Rough figures, taken from calculations and perturbed at random

Calculations on the Ga interstitial with charge +1 in bulk 2H-WSe2 with approximate r2SCAN (remark: r2SCAN's barrier changed by -0.13 eV from the smaller supercell to the larger, so it may not be converged in the cell's size) yield a migration barrier (within the (0 0 1) plane) of 1.38 eV. Calculations on N_O + V_O complex in the +1 charge state in θ-Al2O3 with approximate r2SCAN yield a hopping barrier for long-range diffusion (along [0 1 0]) of 2.88 eV. Calculations on Li atom at an interstitial site, q = +1 in fluorite CaF2 with approximate HSE06 yield a rate-limiting migration barrier (in all three dimensions) of 0.96 eV. With approximate r2SCAN, we obtain for Mn interstitial in charge state +2 in SrTiO3 (tetragonal, unpaired electrons: 3) (remark: If the spin changes on the way, to 5 unpaired electrons, the barrier in r2SCAN in the smaller cell could be as low as 1.53 eV) a migration barrier (in all three dimensions) of 1.49 eV. With approximate r2SCAN, we obtain for Mg migration by the vacancy mechanism in YOF (R-3m) (rhombohedral, on Y's site, paired with a vacancy of Y, charge -4) (remark: 1 of the search's elastic bands or relaxations gave no result, which could hide a lower path; The guest and the vacancy have formal charges of one sign, so they may repel, and be kept together only by the definition) a migration energy (within the (0 0 1) plane) of 2.81 eV. With approximate r2SCAN, we obtain for Mo_i with charge +2 in hexagonal La2O3 (remark: The lowest form's or the saddle's largest moves, in the smaller cell and then in HSE06, add up to over 0.8 Å, so HSE06's value is less sure; If the spin changes on the way, to 2 unpaired electrons, the barrier in r2SCAN could be as low as 2.43 eV; If the spin changes on the way, to 2 unpaired electrons, the barrier in HSE06 could be as low as 2.43 eV) a hopping barrier for long-range diffusion (within the (0 0 1) plane) of 3.04 eV. With approximate r2SCAN, we obtain for the Pd_W-V_W pair in bcc W an energy barrier for diffusion (excluding formation) (in all three dimensions) of 1.58 eV. Calculations on Y substituting B and migrating via a B vacancy with charge -3 in cubic BN with approximate r2SCAN yield a migration enthalpy (in all three dimensions) of 4.78 eV.